Estimates, from a fitted model

# ML-estimated band gap [electron-volts]; ML-estimated average volume per atom [Å³/atom]; ML-estimated high-frequency dielectric constant
Cu2MgSn0.92Ge0.08S4: 1.7, 21, 6.4
Cs2Hg3Cl8: 3.8, 32, 3.11
Tb(TlTe)3: 0.71, 33, 12.2
KI0.95Br0.05O3 (P1): 3.8, 17.8, 3.26
AgIn0.3Ga0.7Te2: 1.2, 31, 8.9
SrCdGeO4: 3.9, 14.8, 3.28
Sb2Pb0.06Ba0.94O6: 3.9, 15.6, 3.20
CsK2P: 1.1, 35, 6.1